Values estimated by a neural network for known or invented materials

When CuPd(110) bonded to fluorite-type ThO₂(111) is calculated with ML-r2SCAN+rVV10 with HSE06 band edges, the electron barrier is 2.9 eV.
When a Ca contact to GaSb(110) is calculated with ML-DFT (r2SCAN), the interface energy is -2.9 J/m².
We ran ML-r2SCAN with HSE06 band edges on a silver antisite on the zinc site in AgZn₂ScSe₄ (#121) (remark: further charges may be stable) and found that its transition level above valence band (0/-1) is 0.6 eV.
When KGe₃N₃ (#12) is calculated with ML-DFT (r2SCAN), the bulk modulus is 65 GPa.
We ran ML-r2SCAN+rVV10 with HSE06 band edges on Co(0001) bonded to lithium niobate-type LiTaO₃(10−10) and found that its electron barrier is 1.4 eV.
We ran ML-hybrid DFT (HSE06) on P on N's site in Dy4N2Te3 (P21/c) (remark: further charges may be stable; 4f levels left out) and found that its transition level above valence band (+1/0) is 0.2 eV.
When KHI₂ (#71) is calculated with ML-r2SCANh (remark: without LO-TO splitting), the top optical phonon is 940 cm⁻¹.
When a two-layer Nb₂Te₆I slab is calculated with ML-r2SCAN+rVV10 (remark: this method failed a lab check), the work of separation is 0.31 J/m².
We ran ML-DFT (r2SCAN) on the (10-12) surface of Zr2CTe2 (P-3m1) and found that its surface energy is 0.3 J/m².
We ran ML-DFT (r2SCAN) on Na3Ni9PdS10 (P2/m) and found that its energy of formation is -0.6 eV per atom.
When RbBaHf₆N₉ (#1) is calculated with ML-r2SCANh, the energy of formation is -1.7 eV per atom.
We ran ML-RPBE on the (015) surface of AcPtGe3 (I4mm) and found that its adsorption energy of OH by RPBE is -0.9 eV.
When Ac₃SiS₂ (#51) is calculated with ML-DFT (r2SCAN), the predicted band gap is 0.0 eV.
We ran ML-DFT (r2SCAN) on the amorphous SiO₂/HfO₂ interface modified by an oxide layer of 75 at.% Ce and 25 at.% Be on a cation basis (remark: a learned potential made the glass; this method failed a lab check; the HfO2 is largely crystalline) and found that its threshold shift is -0.42 V.
We ran ML-DFT (r2SCAN) on LaSc₃S₆ (#11) (evaluated at temperature T = 300 K) and found that its isotopically pure lattice thermal conductivity is 3.2 W/(m K).
We ran ML-r2SCAN+U on LaMo(PO4)2 (P-3m1) and found that its mean electron mass is 10 electron masses.